amorphous Sb26Te67S7 by ML-r²SCAN+rVV10 (remark: a learned potential made the glass) -> formation energy relative to the pure elements 0.02 eV atom⁻¹
amorphous Ni54Ti46 by ML-r2SCAN meta-GGA (remark: a learned potential made the glass) -> formation energy relative to the pure elements -0.29 eV atom⁻¹
amorphous 49.3In2O3·31.3SnO2·19.4HfO2 by ML-r²SCAN+rVV10 (remark: a learned potential made the glass) -> formation energy relative to the pure elements -2.06 eV atom⁻¹
amorphous Sb40Al21Se39 by ML-r²SCAN+rVV10 (remark: a learned potential made the glass) -> formation energy relative to the pure elements -0.42 eV atom⁻¹
amorphous Ta10Si81H9 (mass density 1.954 g cm⁻³) by ML-r²SCAN+rVV10 (remark: a learned potential made the glass) -> formation energy relative to the pure elements 0.23 eV atom⁻¹
amorphous 66.7BaO·19Bi2O3·14.3HfO2 by ML-r²SCAN+rVV10 (remark: a learned potential made the glass) -> formation energy relative to the pure elements -2.53 eV atom⁻¹
amorphous 71BaO·29Ta2O5 by ML-r²SCAN+rVV10 (remark: a learned potential made the glass) -> formation energy relative to the pure elements -3.22 eV atom⁻¹
amorphous 61.1SnO2·25.7Al2O3·13.2In2O3 by ML-r²SCAN+rVV10 (remark: a learned potential made the glass) -> formation energy relative to the pure elements -2.24 eV atom⁻¹
amorphous (ZnO)0.529(Ga2O3)0.243(In2O3)0.228 by ML-r²SCAN+rVV10 (remark: a learned potential made the glass) -> formation energy relative to the pure elements -1.78 eV atom⁻¹
amorphous C97H3 at 3.289 g/cm³ by ML-r²SCAN+rVV10 (remark: a learned potential made the glass) -> formation energy relative to the pure elements 0.57 eV atom⁻¹
amorphous Si55N45 (at.%, mass density 2.982 g cm⁻³) by ML-r²SCAN+rVV10 (remark: a learned potential made the glass) -> formation energy relative to the pure elements -0.71 eV atom⁻¹
amorphous Si69Mg23B8 oxynitride with 25% N by ML-r²SCAN+rVV10 (remark: a learned potential made the glass) -> formation energy relative to the pure elements -2.41 eV atom⁻¹
amorphous 49.4SiO2·38.2HfO2·12.4Nb2O5 by ML-r²SCAN+rVV10 (remark: a learned potential made the glass) -> formation energy relative to the pure elements -3.16 eV atom⁻¹
amorphous 54.9HfO2·30.9SiO2·14.3Al2O3 by ML-r²SCAN+rVV10 (remark: a learned potential made the glass) -> formation energy relative to the pure elements -3.38 eV atom⁻¹
amorphous In80Zn13C7 oxide by ML-r²SCAN+rVV10 (remark: a learned potential made the glass) -> formation energy relative to the pure elements -1.79 eV atom⁻¹
amorphous Si0.67Ca0.33O0.7N0.646 by ML-r²SCAN+rVV10 (remark: a learned potential made the glass) -> formation energy relative to the pure elements -2.20 eV atom⁻¹